Rough figures, taken from calculations and perturbed at random

rutile SnO2 [P42/mnm], F on O's site next to In on Sn's site
functional: approximate HSE06
binding energy (positive if they attract) (between neutral defects): 3.18 eV

HZO (HfZrO4) [No. 7], defect pair of substitutional W on the Hf site and substitutional Mg on the Hf site, ordered alloy structure
functional: approximate HSE06
binding energy (positive if they attract) (Mg_Hf(-2) + W_Hf(+2) → Mg_Hf–W_Hf(0)): 1.12 eV

diamond-cubic germanium [No. 227], Sb–vacancy pair (E center)
functional: approximate HSE06
binding energy (positive if they attract) (between neutral defects): 1.64 eV

zinc blende gallium arsenide [No. 216], defect pair of a Ga vacancy defect and substitutional O on the As site
functional: approximate HSE06
remark: v_Ga can rearrange into a lower defect
binding energy (positive if they attract) (O_As(+1) + v_Ga(-3) → O_As–v_Ga(-2)): 1.94 eV

c-indium oxide, defect pair of substitutional Hf on the In site and substitutional Al on the In site
functional: approximate HSE06
binding energy (positive if they attract) (Al_In(0) + Hf_In(+1) → Al_In–Hf_In(+1)): -0.45 eV

4H-silicon carbide, defect pair of substitutional S on the C site and substitutional P on the Si site
functional: approximate HSE06
binding energy (positive if they attract) (P_Si(+1) + S_C(0) → P_Si–S_C(+1)): 1.22 eV

wurtzite GaN [P63mc], Mn on Ga's site next to interstitial H
functional: approximate HSE06
binding energy (positive if they attract) (Mn_Ga(+1) + H_i(+1) → Mn_Ga–H_i(+2)): 0.19 eV

cubic BAs [F-43m], C on As's site next to C on As's site
functional: approximate HSE06
binding energy (positive if they attract) (between neutral defects): 0.29 eV

diamond cubic silicon [No. 227], defect pair of a Si interstitial and substitutional As
functional: approximate HSE06
remark: As_Si–Si_i(0) has rearranged away from the named sites
binding energy (positive if they attract) (between neutral defects): 1.16 eV

monoclinic ZrO2 [P21/c], Hf on Zr's site next to Y on Zr's site
functional: approximate HSE06
binding energy (positive if they attract) (Hf_Zr(0) + Y_Zr(-1) → Hf_Zr–Y_Zr(-1)): -0.5 eV

beta-Ga2O3 [C2/m], Be on Ga's site next to Be on Ga's site
functional: approximate HSE06
binding energy (positive if they attract) (Be_Ga(-1) + Be_Ga(0) → Be_Ga–Be_Ga(-1)): 0.14 eV

zincite (zinc oxide), defect pair of substitutional S on the O site and substitutional F on the O site
functional: approximate HSE06
binding energy (positive if they attract) (between neutral defects): -0.05 eV

α-quartz silica, defect pair of an interstitial Na atom and substitutional Al on the Si site
functional: approximate HSE06
binding energy (positive if they attract) (Fermi level at the valence band's top): 0.19 eV

hexagonal lanthanum oxide, defect pair of an O vacancy defect and substitutional Hf on the La site
functional: approximate HSE06
remark: a level of Hf_La(0) may be missing
binding energy (positive if they attract) (between neutral defects): 0.05 eV

polar orthorhombic hafnium oxide [No. 29], defect pair of an interstitial H atom and substitutional Y on the Hf site
functional: approximate HSE06
binding energy (positive if they attract) (between neutral defects): 5.05 eV

h-boron nitride [No. 194], defect pair of a N vacancy defect and substitutional Be on the B site
functional: approximate HSE06
binding energy (positive if they attract) (Be_B(-1) + v_N(-1) → Be_B–v_N(-2)): 0.95 eV